# Learned estimates of DFT results for possibly hypothetical materials

interface between a-Zr₀.₉Sr₀.₁O₁.₉ and GaN by ML-r2SCAN with hybrid band edges (remark: a learned potential made the glass; this method failed a lab check) -> electron barrier 1.5 eV
MoSeS (P63mc), Cl on S's site by ML-hybrid DFT (HSE06) (remark: further charges may be stable) -> transition level above valence band (+1/0) 0.9 eV
Rb3Au2CeO6 (C2/m) by ML-r2SCAN+U -> electron effective mass 6 m_e
Sr3V6Zn4Pt28 (P4/mmm) by ML-DFT (r2SCAN) -> bulk modulus 189 GPa
Pd13 Te3 (No. 227) by ML-DFT (r2SCAN) -> resistivity at 300 K 49 μΩ cm
Co6 Pt2 Tm3 (No. 229) by ML-DFT (r2SCAN) -> shear modulus 59 GPa
glassy HfO₂–ZrO₂–SiO₂–Ta₂O₅ (54.7 mol% HfO₂, 23.2 mol% ZrO₂, 16.8 mol% SiO₂, 5.3 mol% Ta₂O₅) by ML-r2SCAN with HSE06's shift (remark: a learned potential made the glass; this method failed a lab check) -> predicted Tauc gap 5.2 eV
Gd1 O6 Y3 (No. 5), missing O atom (v_O), in the growth that favours it most by ML-r2SCAN with HSE06 band edges (remark: further charges may be stable) -> formation energy with Fermi level in mid gap -1.0 eV